Properties predicted by machine learning for materials that may not exist:

HfWMoO8 (R3, no. 146) was studied in ML-r2SCAN shifted to the HSE06 gap, where its 589 nm absorption coefficient due to k-conserving transitions equals 0.0 per μm.

Pb2YCu3O6 (P4/mmm, no. 123) was studied in ML-r2SCAN shifted to the HSE06 gap, where its 589 nm absorption coefficient due to k-conserving transitions equals 0.1 per μm.

Within ML-r2SCAN+rVV10 shifted to the HSE06 gap, BeGa2SnAs4 (I-4, no. 82) is found to have a 589 nm absorption coefficient due to k-conserving transitions of 4.3 per μm.

Sr3Co2H12 (P-3m1, no. 164) was studied in ML-r2SCAN shifted to the HSE06 gap, where its 589 nm absorption coefficient due to k-conserving transitions equals 0.0 per μm.

KAc(CO3)2 (P-42m) was studied in ML-r2SCAN shifted to the HSE06 gap, where its 589 nm absorption coefficient due to k-conserving transitions equals 0.0 per μm.

NaIrAsO6 (P-31c, no. 163) was studied in ML-r2SCAN shifted to the HSE06 gap, where its 589 nm absorption coefficient due to k-conserving transitions equals 26.4 per μm.

RbAgYBr5 (C2/c, no. 15) was studied in ML-r2SCAN+rVV10 shifted to the HSE06 gap, where its 589 nm absorption coefficient due to k-conserving transitions equals 0.0 per μm.

Within ML-r2SCAN+U shifted to the HSE06 gap, CuNiBr2F2 (P21, no. 4) is found to have a 589 nm absorption coefficient due to k-conserving transitions of 0.1 per μm.

Within ML-r2SCAN shifted to the HSE06 gap, Hg2FeS2(CrS4) (P-1, no. 2) is found to have a 589 nm absorption coefficient due to k-conserving transitions of 10.1 per μm.

K5Li5Ca2Be3O10 (C2/c) was studied in ML-r2SCAN shifted to the HSE06 gap, where its 589 nm absorption coefficient due to k-conserving transitions equals 0.0 per μm.

CsK2OsF8 (I4/mmm) was studied in ML-r2SCAN+U shifted to the HSE06 gap, where its 589 nm absorption coefficient due to k-conserving transitions equals 0.0 per μm.

BaCuPdF6 (C2, no. 5) was studied in ML-r2SCAN shifted to the HSE06 gap, where its 589 nm absorption coefficient due to k-conserving transitions equals 0.0 per μm.

Fr3K2InI6 (C2/m, no. 12) was studied in ML-r2SCAN+rVV10 shifted to the HSE06 gap, where its 589 nm absorption coefficient due to k-conserving transitions equals 0.0 per μm.

Within ML-r2SCAN+rVV10 shifted to the HSE06 gap, C12H12F2CdN2O2 (P-1, no. 2) is found to have a 589 nm absorption coefficient due to k-conserving transitions of 0.0 per μm.

Tl2SiTe2S (Cm) was studied in ML-r2SCAN+rVV10 shifted to the HSE06 gap, where its 589 nm absorption coefficient due to k-conserving transitions equals 3.1 per μm.

Within ML-r2SCAN shifted to the HSE06 gap, RbNa2H4B7O14 (P-1) is found to have a 589 nm absorption coefficient due to k-conserving transitions of 0.0 per μm.

K3GdBr3Cl3 (R3, no. 146) was studied in ML-r2SCAN+rVV10 shifted to the HSE06 gap, where its 589 nm absorption coefficient due to k-conserving transitions equals 0.0 per μm.

Within ML-r2SCAN+rVV10 shifted to the HSE06 gap, Ca4PBr5 (P21/m, no. 11) is found to have a 589 nm absorption coefficient due to k-conserving transitions of 0.0 per μm.

Cs2SeI4Cl2 (I4/mmm, no. 139) was studied in ML-r2SCAN+rVV10 shifted to the HSE06 gap, where its 589 nm absorption coefficient due to k-conserving transitions equals 0.3 per μm.

Within ML-r2SCAN shifted to the HSE06 gap, Ca2MnS3 (Immm, no. 71) is found to have a 589 nm absorption coefficient due to k-conserving transitions of 0.0 per μm.

Within ML-r2SCAN+U shifted to the HSE06 gap, Mn2SiF6 (P21/c, no. 14) is found to have a 589 nm absorption coefficient due to k-conserving transitions of 0.0 per μm.

Within ML-r2SCAN shifted to the HSE06 gap, Ca3IO6 (R-3, no. 148) is found to have a 589 nm absorption coefficient due to k-conserving transitions of 0.1 per μm.

Within ML-r2SCAN+rVV10 shifted to the HSE06 gap, NaPbYBr6 (P-31c, no. 163) is found to have a 589 nm absorption coefficient due to k-conserving transitions of 0.0 per μm.

Within ML-r2SCAN+rVV10 shifted to the HSE06 gap, TaNb3I4Br8O4 (P-1) is found to have a 589 nm absorption coefficient due to k-conserving transitions of 4.5 per μm.